# Values estimated by a neural network (not first-principles results)

Formula, Space group, System, Functional, Remark, Result
aluminum arsenide (001) covered by VIr, -, -, ML-r²SCAN with HSE06 band edges, this method failed a lab check, electron barrier 0.87 eV
amorphous Si0.77La0.16Ta0.07O1.081N0.582, -, -, ML-r2SCAN, a learned potential made the glass, formation energy -2.32 eV/atom
Ag4Hg3S9Sn2, P1, -, ML-r2SCAN, -, estimated band gap 0.58 eV
LiH4IO6·H2O, P-1, -, ML-r²SCAN+rVV10, -, mean electron mass 0.79 electron masses
BN5Zr3, Pmmm, antisite Zr on the N sublattice, ML-r²SCAN with HSE06 band edges, further charges may be stable, transition level above valence band (0/-1) 1.72 eV
aluminum nitride (10-10) covered by titanium digermanide, -, -, ML-r2SCAN, -, interface energy 1.93 J/m²
cobalt disilicide (111)/ML arsenene junction, -, -, ML-r²SCAN+rVV10 with HSE06 band edges, this method failed a lab check, electron barrier 0.83 eV
BeO4Sr3, Imm2, -, ML-HSE06, -, estimated band gap 4.03 eV
amorphous Si38B31Sc31 oxide, -, -, ML-r²SCAN+rVV10, a learned potential made the glass, density 2.64 g/cm³
germanium–Ge0.21875Si0.78125 heterointerface on a (110) GaAs substrate, -, -, ML-HSE06 + spin-orbit coupling, this method failed a lab check, electron barrier from the first layer into the second -0.32 eV
amorphous Sn56C37N7 (mass density 2.430 g cm⁻³), -, -, ML-r²SCAN+rVV10, a learned potential made the glass, formation energy 0.25 eV/atom
iridium monosilicide (011)/hexagonal cadmium selenide (10-10), -, -, ML-r²SCAN+rVV10 with HSE06 band edges, this method failed a lab check, electron barrier 0.18 eV
GaAs0.75Sb0.25/In0.9375Al0.0625As0.875Sb0.125 on InAs(001), -, -, ML-HSE06 + spin-orbit coupling, this method failed a lab check, electron barrier from the first layer into the second -0.18 eV
Cr3Fe5Pd4Pt6, P4/mmm, -, ML-r2SCAN, without LO-TO splitting, top optical phonon 258 cm⁻¹
La8Ni3Pt3Rh3Zn2, R-3m, -, ML-r2SCAN, -, shear modulus 25.1 GPa
BaGe0.5Hf0.5O3–YLu0.25In0.75O3 heterointerface on a (001) KTa0.75Nb0.25O3 substrate, -, -, an ML model of a dielectric-dependent hybrid + spin-orbit coupling, this method failed a lab check, electron barrier from the first layer into the second -0.73 eV